Surrogate-model predictions

When the Ta_Hf-Mn_Hf complex in hafnium oxide (Pca2₁, no. 29) is calculated with surrogate DFT-HSE06 (remark: shallow levels aren't counted), the transition level above valence band (-2/-3) is 5.11 eV.
When the Zn_Ga-Cd_Ga complex in zincblende gallium arsenide is calculated with surrogate DFT-HSE06 (remark: shallow levels aren't counted), the transition level above valence band (-1/-2) is 0.27 eV.
We ran surrogate DFT-HSE06 on the Te_O-Sb_Ge complex in rutile germanium dioxide (P4₂/mnm, no. 136) (remark: shallow levels aren't counted) and found that its transition level above valence band (+2/+1) is 0.9 eV.
We ran surrogate DFT-HSE06 on the Crᵢ-Mg_C complex in 3C-silicon carbide (remark: shallow levels aren't counted) and found that its transition level above valence band (+2/+1) is 0.73 eV.
We ran ML-DFT-HSE06 on Hf on Al's site next to interstitial Li in α-Al2O3 (R-3c) (remark: shallow levels aren't counted) and found that its transition level above valence band (+2/+1) is 6.08 eV.
We ran estimated DFT-HSE06 on the K_Y-In_Y complex in cubic yttrium oxide (Ia3̄, no. 206) (remark: shallow levels aren't counted) and found that its transition level above valence band (+2/+1) is 0.09 eV.
When the Hᵢ-Ag_Sn complex in rutile tin dioxide (P4₂/mnm, no. 136) is calculated with estimated DFT-HSE06 (remark: shallow levels aren't counted), the transition level above valence band (-1/-2) is 1.56 eV.
When As on O's site next to interstitial Fe in cubic Sc2O3 (Ia-3) is calculated with ML-predicted DFT-HSE06 (remark: shallow levels aren't counted), the transition level above valence band (-1/-2) is 5.68 eV.
When the Zrᵢ-Ta_Zr complex in monoclinic zirconia is calculated with estimated DFT-HSE06 (remark: shallow levels aren't counted), the transition level above valence band (+3/+2) is 3.82 eV.
When the Fᵢ-Cu_Ga complex in wurtzite gallium nitride is calculated with surrogate DFT-HSE06 (remark: shallow levels aren't counted), the transition level above valence band (0/-1) is 1.08 eV.
When Ag on W's site next to interstitial H in 2H-WS2 (P63/mmc) is calculated with ML-estimated DFT-HSE06 (remark: shallow levels aren't counted), the transition level above valence band (0/-1) is 0.37 eV.
We ran estimated DFT-HSE06 on the Feᵢ-Ag_Zr complex in ordered Hf₀.₅Zr₀.₅O₂ (Pc, no. 7) (ordered alloy phase) (remark: shallow levels aren't counted) and found that its transition level above valence band (-1/-2) is 3.22 eV.